ML-r²SCAN predicts that hexagonal CaIr2Al9 (P6/mmm) has a formation energy per atom of -0.59 eV/atom.

ML-r²SCAN predicts that Yb2Co3In4 (Cmce) has an intraband plasma frequency of 2.16 eV.